Learned estimates of DFT results for real and hypothetical materials

Calculations on Ti₈Te₁₀SO (P1) with ML-GGA-PBEsol yield a bulk modulus of 47 GPa. With ML-r2SCAN meta-GGA, we obtain for a (111) slab of CaCe₂PN₅ (I4/mcm) (from the bulk band edges) an ionization energy of 4.2 eV. With ML-r2SCAN+rVV10, we obtain for amorphous Ge29Si17Te54 (remark: a learned potential made the glass) a Young's modulus of 25 GPa. With ML-r2SCAN with HSE06's shift, we obtain for a-HfO₂-TiO₂-GeO₂-Al₂O₃ (34.4 mol% TiO₂, 20.8 mol% GeO₂ and 4.2 mol% Al₂O₃, balance HfO₂) (remark: a learned potential made the glass; this method failed a lab check) a predicted Tauc gap of 4.4 eV. Calculations on Na₃Tl₃SnO₈ (R3̄m) with ML-r2SCAN+U yield a predicted band gap of 1.3 eV. Calculations on the InₓGa₁₋ₓAs (x = 0.6875)/GaAs₁₋ₓSbₓ (x = 0.5625) heterojunction grown on InP(001) with ML-HSE06 with spin–orbit coupling (remark: this method failed a lab check) yield an electron barrier from the first layer into the second of 0.6 eV. With ML-r2SCAN+rVV10, we obtain for a-Te₅₃Se₂₄Zr₂₃ (remark: a learned potential made the glass) a Young's modulus of 26 GPa. With ML-r2SCAN meta-GGA, we obtain for the (0001) surface of KRb2Ho(PO4)2 (P-3m1) (remark: 4f levels left out) an ionization energy of 5.5 eV. Calculations on MnAg₃Rh₄ (P4/mmm) with ML-r2SCAN meta-GGA yield a shear modulus of 60 GPa. With ML-r2SCAN+U+rVV10, we obtain for Mg3SeI3Br4 (P1) a formation energy of -1.2 eV/atom. With ML-r2SCAN meta-GGA, we obtain for Y2Al2O (R-3m) a predicted band gap of 0.0 eV. Calculations on cubic NbFeSb (110) deposited on orthorhombic RbO (001) with ML-r2SCAN+rVV10 with HSE06 band edges yield a valence offset (film less substrate) of 0.0 eV. Calculations on a (110) slab of SrSnF₆ (Cmme) with ML-r2SCAN meta-GGA yield an ionization energy of 9.6 eV. Calculations on a (0001) slab of barium chlorovanadate (Ba₅V₃O₁₂Cl) (P6₃/m) (from the bulk band edges) with ML-HSE06 hybrid DFT yield an ionization energy of 6.6 eV. Calculations on magnesium incorporated on the aluminum sublattice in aluminum nitride (AlN) (P6₃mc) with ML-PBE0 (remark: further charges may be stable) yield a transition level above valence band (0/-1) of 1.0 eV. Calculations on a-MgO₀.₄N₀.₄ with ML-r2SCAN+rVV10 (remark: a learned potential made the glass) yield a density of 2.8 g/cm³. With ML-HSE06 with spin–orbit coupling, we obtain for the In₀.₄₃₇₅Al₀.₅₆₂₅As₀.₉₃₇₅P₀.₀₆₂₅/InₓAl₁₋ₓAs (x = 0.375) heterojunction grown on InP(110) (remark: this method failed a lab check) an electron barrier from the first layer into the second of 0.1 eV. With ML-r2SCAN meta-GGA, we obtain for BiAm₃O₃ (C2/m) a formation energy of -2.5 eV/atom. With ML-r2SCAN meta-GGA, we obtain for Sc₉TaTi₃S₂ (I4/mcm) a plasma frequency of 1.5 eV. Calculations on Mg₂ZrWO₇ (Cc) with ML-r2SCAN meta-GGA yield a mean linear thermal expansion at 300 K of 8 ppm/K. Calculations on the Ru (101̄0)/ML PtTe₂ junction with ML-r2SCAN+rVV10 yield a unrelaxed work of separation of 2.3 J/m². With ML-r2SCAN meta-GGA, we obtain for a (120) slab of LiZn₂BO₄ (P2₁2₁2) (from the bulk band edges) an ionization energy of 6.3 eV. Calculations on Sr4Cr3C5 (C2/m) with ML-GGA-PBEsol yield a bulk modulus of 77 GPa. With ML-r2SCAN+rVV10 with HSE06 band edges, we obtain for Pd (001) on an Al₂O₃ (100) (β-gallia type) substrate an electron barrier of 3.1 eV. With ML-r2SCAN meta-GGA, we obtain for a (001) slab of Ca₂OsO₃ (Immm) a work function of 2.0 eV. With ML-r2SCAN+rVV10, we obtain for a (100) slab of iron monoantimonide (FeSb) (I4̄2d) a work function of 4.6 eV. Calculations on Cu (111) on a MnP-structured NiGe (111) substrate with ML-r2SCAN+rVV10 (remark: this method failed a lab check) yield a work of separation of 2.7 J/m². With ML-r2SCAN meta-GGA, we obtain for a (102) slab of LaPd₂PtSi (P4mm) a work function of 3.8 eV. Calculations on CaLa₃Ru₂C₄ (Amm2) with ML-r2SCAN meta-GGA yield a bulk modulus of 90 GPa. With ML-HSE06 with spin–orbit coupling, we obtain for the HgₓMg₁₋ₓSe (x = 0.375)/InₓAl₁₋ₓAs (x = 0.5) heterojunction grown on In₀.₅Al₀.₅As(001) (remark: this method failed a lab check) a hole barrier from the first layer into the second of -0.7 eV. With ML-HSE06 with spin–orbit coupling, we obtain for the InₓAl₁₋ₓP (x = 0.9375)/InAs heterojunction grown on InP(110) (remark: this method failed a lab check) a hole barrier from the first layer into the second of -0.7 eV. Calculations on a-Te₇₃Ge₂₁Sb₆ with an ML model of a learned potential yield a density of 5.5 g/cm³.